These calculated values have been blurred a little, so none is exact.

The trap level E$_{t}$ − E$_{v}$ (0/-1) that approximate HSE06 hybrid DFT assigns to Al on Si's site next to Mg on Si's site in α-quartz SiO2 (P3221) (remark: the host may rearrange around Al_Si–Mg_Si(0)) is 2.38 eV.
For the trap level E$_{t}$ − E$_{v}$ (0/-2) of a magnesium–oxygen defect pair (Mg$_{Zn}$–O$_{i}$) in monoclinic ZnGaInO$_{4}$ (P2/m, No. 10, chemically ordered alloy), approximate HSE06 hybrid DFT yields 2.6 eV.
Approximate r2SCAN meta-GGA puts the trap level E$_{t}$ − E$_{v}$ (+2/0) for an oxygen–hydrogen defect pair (O$_{As}$–H$_{i}$) in cubic GaAs at about 0.67 eV.
The trap level E$_{t}$ − E$_{v}$ (+1/0) for a carbon–silicon defect pair (C$_{Ga}$–Si$_{Ga}$) in wurtzite GaN (P6$_{3}$mc, No. 186) (remark: at or just beyond a band edge in HSE06), according to approximate r2SCAN meta-GGA, is 2.5 eV.
Approximate HSE06 hybrid DFT puts the trap level E$_{t}$ − E$_{v}$ (+2/0) for a beryllium–vacancy defect pair (Be$_{Ga}$–V$_{As}$) in CuAu-type GaInAs$_{2}$ (chemically ordered alloy) at about 0.15 eV.
